Estimated by a model fitted to DFT

estimated r2SCAN+rVV10 gives Pnma LaInO3(100) on I-42d AgInS2(110) a work of interfacial separation of 1.1 J/m2.
estimated r2SCAN+rVV10 predicts that AlB2-type YSi$_2$(10$\bar{1}$1) covered by Ta$_2$C(0001) has a work of interfacial separation of 3.88 J/m2.
estimated r2SCAN+rVV10 gives Fddd Sc2Te3(001) on I-42d ZnSnAs2(110) a work of interfacial separation of 0.99 J/m2.
estimated r2SCAN+rVV10 gives Ag(111) bonded to Li$_3$PO$_4$(110) (lithiophosphate structure) (remark: this method failed a lab check: a work of adhesion's change between two substrates) a work of separation (WoS) of 0.52 J/m2.
estimated r2SCAN+rVV10 predicts that ZnSnSb$_2$(110) covered by Mo$_2$N(101) (remark: this method failed a lab check: work of separation) has a work of interfacial separation of 3.05 J/m2.
estimated r2SCAN+rVV10 gives Pnma HfSi(210) on F-43m ZnS(110) (remark: this method failed a lab check: work of separation) a work of interfacial separation of 0.99 J/m2.
estimated r2SCAN+rVV10 gives Ti$_2$InN(0001) covered by NbSe$_2$(0001) a work of interfacial separation of 2.91 J/m2.
estimated r2SCAN+rVV10 predicts that Na$_3$OCl(110) covered by LiO(10$\bar{1}$2) has a work of interfacial separation of 1 J/m2.
estimated r2SCAN+rVV10 predicts that ScNiBi(110) covered by Cu$_2$SiSe$_3$(010) has a work of interfacial separation of 1.41 J/m2.
estimated r2SCAN+rVV10 predicts that LiF(100) covered by ZrRu(111) (remark: this method failed a lab check: work of separation) has a work of interfacial separation of 0.64 J/m2.
estimated r2SCAN+rVV10 gives Rb$_2$O(111) covered by PrMg$_2$(111) (remark: this method failed a lab check: work of separation) a work of interfacial separation of 0.65 J/m2.
estimated r2SCAN+rVV10 predicts that Pm-3m LaSn3(110) on Cmcm HfTe5(010) has a work of interfacial separation of 0.7 J/m2.
estimated r2SCAN+rVV10 gives hexagonal Co(10$\bar{1}$0) covered by Gd$_2$BiO$_2$(001) a work of interfacial separation of 2.97 J/m2.
estimated r2SCAN+rVV10 gives Ag(111) covered by YGa$_2$(10$\bar{1}$1) a work of interfacial separation of 1.94 J/m2.
estimated r2SCAN+rVV10 gives Ir(100) covered by HfSi$_2$(021) a work of interfacial separation of 5.17 J/m2.
estimated r2SCAN+rVV10 predicts that Nb$_3$Au(100) covered by LaCuO$_3$(01$\bar{1}$2) has a work of interfacial separation of 7.54 J/m2.
estimated r2SCAN+rVV10 predicts that Ce(001) bonded to B-terminated MoB$_2$(0001) (rhombohedral MoB$_2$ structure) (remark: this method has passed no lab check, and failed one on pairs that react) has a work of separation (WoS) of 4.17 J/m2.
estimated r2SCAN+rVV10 gives C2/m CoGe(110) on I4/mmm Ba2ZnN2(101) (remark: this method failed a lab check: work of separation) a work of interfacial separation of 1.31 J/m2.
estimated r2SCAN+rVV10 predicts that hexagonal Os(0001) on a cubic Tl2PtCl6(111) substrate (remark: this method failed a lab check: work of separation) has a work of interfacial separation of 1.1 J/m2.
estimated r2SCAN+rVV10 gives Cu$_3$TaSe$_4$(110) covered by Ac(110) (remark: this method failed a lab check: work of separation) a work of interfacial separation of 2.08 J/m2.
estimated r2SCAN+rVV10 predicts that YbHg(100) covered by ZrNi$_3$(10$\bar{1}$1) has a work of interfacial separation of 3.09 J/m2.
estimated r2SCAN+rVV10 predicts that C2/m CuAl(11-2) on P63/mmc C(0001) has a work of interfacial separation of 0.42 J/m2.
estimated r2SCAN+rVV10 gives HfW$_2$(110) covered by NiSb(10$\bar{1}$0) a work of interfacial separation of 3.9 J/m2.
estimated r2SCAN+rVV10 predicts that Ca$_2$Si(100) covered by hexagonal Co(10$\bar{1}$1) (remark: this method failed a lab check: work of separation) has a work of interfacial separation of 2.1 J/m2.
estimated r2SCAN+rVV10 predicts that MgV$_2$O$_6$(001) covered by BaPd(010) (remark: this method failed a lab check: work of separation) has a work of interfacial separation of 1.39 J/m2.
estimated r2SCAN+rVV10 gives Na(110) covered by Ti(0001) a work of interfacial separation of 1.34 J/m2.
estimated r2SCAN+rVV10 predicts that BeSe(111)A covered by Cu(111) (remark: this method failed a lab check: work of separation) has a work of interfacial separation of 1.18 J/m2.
estimated r2SCAN+rVV10 gives SnTe(111) covered by HoTl(111) (remark: this method failed a lab check: work of separation) a work of interfacial separation of 1.9 J/m2.
estimated r2SCAN+rVV10 predicts that SrO(100) covered by cubic ZrO$_2$(110) has a work of interfacial separation of 0.83 J/m2.
estimated r2SCAN+rVV10 gives V(110) bonded to Pd$_2$Si(11$\bar{2}$1) (Fe2P structure) (remark: this method has passed no lab check, and failed one on pairs that react) a work of separation (WoS) of 4.27 J/m2.
estimated r2SCAN+rVV10 predicts that AgInSe$_2$(110) covered by Sn(100) (remark: this method failed a lab check: work of separation) has a work of interfacial separation of 0.62 J/m2.
estimated r2SCAN+rVV10 predicts that Xe(100) covered by YbSi$_2$(11$\bar{2}$0) (remark: this method failed a lab check: work of separation) has a work of interfacial separation of 0.21 J/m2.